However they are worded, all statements below give machine-learned estimates of the named method's results, not calculations or measurements. Some random noise has been added.

Applied to Ge on a host lattice site at the boundary between Si(001) and a film of amorphous Ta0.7Ga0.3O2.2 (remark: an idealized interface; a learned potential made the glass), ML-estimated r2SCAN gives the interface segregation energy (referenced to the dopant inside the semiconductor, negative if the best interface site attracts it) as about 0.2 eV.
For an extra Fe atom between lattice sites sitting between the BeAu (relaxed from COD 1510595) film and the Si(001) surface (remark: an idealized interface), the bulk-to-interface segregation energy at the ML-estimated r2SCAN level of theory is -1.4 eV.
For substitutional Be placed at the Cr3Si-on-Si(110) interface (remark: an idealized interface), the interface segregation energy (referenced to the dopant inside the semiconductor, negative if the best interface site attracts it) expected from ML-estimated r2SCAN is about -2.17 eV.
This section concerns Cr at an interstitial site at the SiGe(001) face beneath a layer of amorphous HfO1.22N0.52 (remark: an idealized interface; a learned potential made the glass), whose best-site segregation energy (interface minus semiconductor interior) in ML-estimated r2SCAN is -1.25 eV.
In this work, the minimum segregation energy (interface minus semiconductor interior, at the most favourable site) for an interface between Zr2Si and Ge(111) containing the P-on-Ge substitution (remark: an idealized interface) at the ML-estimated r2SCAN level is -1.8 eV.
ML-estimated r2SCAN segregation energy (negative when the best interface site is more stable than a site inside the semiconductor) for a single Hf interstitial at the boundary between Ge(110) and a film of VSi2 (remark: an idealized interface): about -3.18 eV.
The ML-estimated r2SCAN value of the interfacial segregation energy (energy at the preferred interface site, taking the semiconductor interior as zero) for an interface between GdSi and Si(110) containing one Ni atom in an interstitial position (remark: an idealized interface) is about -2.0 eV.
ML-estimated r2SCAN predicts the bulk-to-interface transfer energy (dopant energy at the best interface site minus that in the semiconductor) for substitutional B at the buried interface of Pt3Si-covered Ge(001) (remark: an idealized interface) to be -0.5 eV.
The ML-estimated r2SCAN result for the best-site segregation energy of the Ag/SiGe(001) interface with substitutional Sn (remark: an idealized interface) is -0.7 eV.
Going by ML-estimated r2SCAN, the segregation energy (final minus initial energy as the dopant leaves the semiconductor interior for the best interface site) for a single Mg atom replacing Si at an interface site in the Eu (bcc)/Si(001) stack (remark: an idealized interface) should be -3.44 eV.
